Surrogate-model predictions

indium gallium zinc oxide InGaZnO4 in P2/m, Mn_i–Re_Zn center, ordered alloy by ML-estimated HSE → binding energy of the complex for Re_Zn (q = +1) + Mn_i (q = +1) -> (Re_Zn-Mn_i) (q = +2) (positive if bound) 0.49 eV
copper oxide Cu2O in Pn-3m, Mg_Cu–C_O center by ML-predicted HSE → binding energy of the complex for neutral defects (positive if bound) 1.73 eV